Machine-learning estimates, not calculations

crystal & method & remark & work of interfacial separation [J/m2] \\
\hline
Pm-3m TbHg(100)/Pnma Sr2Sn(100) interface & surrogate r²SCAN+rVV10 & this method failed a lab check: work of separation & 1.4 \\
P6_3/mmc TiSe(10-10)/Cmcm HfGe2(001) interface & surrogate r²SCAN+rVV10 & - & 1.3 \\